Estimated by a model fitted to DFT

Within ML-predicted HSE06, a Zr dopant on a Ce site adjacent to an interstitial H atom (Zr_Ce–H_i) in ceria (ceric oxide) in Fm-3m is found to have a complex binding energy for Zr_Ce^{×} + H_i^{×} → (Zr_Ce–H_i)^{×} (energy released on pairing) of 0.35 eV.
Na on Si's site next to a vacancy of O in α-quartz SiO2 in P3221 was studied in estimated HSE06, where its complex binding energy for neutral pair from neutral constituents (energy released on pairing) equals 5.51 eV.
A Mn dopant on a Ga site adjacent to a Nb dopant on a Ga site (MnGa–NbGa) in zinc-blende gallium monoarsenide in F-43m was studied in surrogate HSE06, where its complex binding energy for Mn_Ga′ + Nb_Ga^{•} → (Mn_Ga–Nb_Ga)^{×} (energy released on pairing) equals 0.51 eV.
Within surrogate HSE06, a Se dopant on an O site adjacent to a vacant O site (SeO–VO) in monoclinic ordered Hf0.5Zr0.5O2 in Pc (ordered alloy) is found to have a complex binding energy for Se_O^{×} + Va_O′′ → (Se_O–Va_O)′′ (energy released on pairing) of 0.79 eV.
A F dopant on an O site adjacent to an interstitial Cu atom (F_O–Cu_i) in orthorhombic disilicon dinitride oxide in Cmc21 was studied in ML-HSE06, where its complex binding energy for F_O′ + Cu_i^{•} → (F_O–Cu_i)^{×} (energy released on pairing) equals 2 eV.
Within surrogate HSE06, Al on Si's site next to interstitial vanadium (V, which isn't a vacancy) in diamond cubic Si in Fd-3m is found to have a complex binding energy for Al_Si′ + vanadium_i^{•} → (Al_Si–vanadium_i)^{×} (energy released on pairing) of 0.71 eV.
Lu on Zn's site next to Mg on Zn's site in wurtzite ZnO in P63mc was studied in surrogate HSE06, where its complex binding energy for E_F at midgap (energy released on pairing) equals 0.01 eV.
A Cl dopant on an O site adjacent to a Sr dopant on a La site (ClO–SrLa) in hexagonal lanthanum sesquioxide was studied in ML-HSE06, where its complex binding energy for Cl_O^{×} + Sr_La′ → (Cl_O–Sr_La)′ (energy released on pairing) equals 0.34 eV.
A F dopant on a N site adjacent to a Hf dopant on a Ga site (FN–HfGa) in wurtzite gallium mononitride was studied in estimated HSE06, where its complex binding energy for F_N^{••} + Hf_Ga^{•} → (F_N–Hf_Ga)^{•••} (energy released on pairing) equals -1.07 eV.
Within ML-predicted HSE06, Ba on Hf's site next to interstitial Mn in monoclinic HfO2 in P21/c is found to have a complex binding energy for Ba_Hf′′ + Mn_i^{•••} → (Ba_Hf–Mn_i)^{•} (energy released on pairing) of 2.09 eV.
A Cu dopant on a Ga site adjacent to an interstitial Cr atom (Cu_Ga–Cr_i) in β-gallium sesquioxide in C2/m was studied in ML-HSE06, where its complex binding energy for Cu_Ga^{×} + Cr_i^{•••} → (Cu_Ga–Cr_i)^{•••} (energy released on pairing) equals 1 eV.
A Ca dopant on an In site adjacent to a Zn dopant on an In site (CaIn–ZnIn) in c-diindium trioxide was studied in ML-estimated HSE06, where its complex binding energy for Ca_In^{×} + Zn_In^{×} → (Ca_In–Zn_In)^{×} (energy released on pairing) equals 1.09 eV.
Within surrogate HSE06, a Sr dopant on an Al site adjacent to a vacant O site (SrAl–VO) in corundum (aluminum(III) oxide) is found to have a complex binding energy for neutral pair from neutral constituents (energy released on pairing) of 5.14 eV.
Within ML-predicted HSE06, a Ta dopant on a Zr site adjacent to a Si interstitial (Ta_Zr–Si_i) in zircon (ZrSiO4) is found to have a complex binding energy for Ta_Zr^{×} + Si_i^{×} → (Ta_Zr–Si_i)^{×} (energy released on pairing) of 2.01 eV.
Within estimated HSE06, a Cd dopant on a C site adjacent to a C interstitial (Cd_C–C_i) in 4H-carborundum is found to have a complex binding energy for Cd_C^{×} + C_i^{•} → (Cd_C–C_i)^{•} (energy released on pairing) of 3.04 eV.
A Hf dopant on a Si site adjacent to a vacant N site (HfSi–VN) in beta-trisilicon tetranitride was studied in surrogate HSE06, where its complex binding energy for Hf_Si^{×} + Va_N^{•} → (Hf_Si–Va_N)^{•} (energy released on pairing) equals 1.27 eV.
Within surrogate HSE06, a C dopant on a Zr site adjacent to a Sr dopant on a Zr site (CZr–SrZr) in monoclinic zirconium(IV) oxide is found to have a complex binding energy for Fermi level at the host's own trapped hole's level (energy released on pairing) of 0.87 eV.
A S dopant on an O site adjacent to an interstitial H atom (S_O–H_i) in tetragonal rutile tin(IV) oxide was studied in surrogate HSE06, where its complex binding energy for neutral pair from neutral constituents (energy released on pairing) equals 0.16 eV.
Within ML-estimated HSE06, an Al dopant on a Sn site adjacent to a Zr dopant on a Sn site (AlSn–ZrSn) in alpha-tin(II) oxide in P4/nmm is found to have a complex binding energy for Al_Sn′ + Zr_Sn^{×} → (Al_Sn–Zr_Sn)′ (energy released on pairing) of 0.04 eV.
Within estimated HSE06, a B dopant on a Mg site adjacent to an interstitial Fe atom (B_Mg–Fe_i) in B1 magnesium monoxide is found to have a complex binding energy for neutral pair from neutral constituents (energy released on pairing) of 1.99 eV.
A C dopant on a B site adjacent to an Y dopant on a B site (CB–YB) in h-boron nitride in P63/mmc was studied in ML-predicted HSE06, where its complex binding energy for C_B^{×} + Y_B^{×} → (C_B–Y_B)^{×} (energy released on pairing) equals 0.76 eV.
Within surrogate HSE06, a Mg dopant on a Ge site adjacent to a S dopant on an O site (MgGe–SO) in rutile germanium(IV) oxide is found to have a complex binding energy for E_F at midgap (energy released on pairing) of 0.37 eV.
Cd on Ga's site next to Se on P's site in zinc-blende GaP in F-43m was studied in ML-HSE06, where its complex binding energy for neutral pair from neutral constituents (energy released on pairing) equals 2.82 eV.
Within ML-estimated HSE06, B on Cu's site next to Li on Cu's site in Cu2O in Pn-3m is found to have a complex binding energy for B_Cu^{•} + Li_Cu^{×} → (B_Cu–Li_Cu)^{•} (energy released on pairing) of 0.18 eV.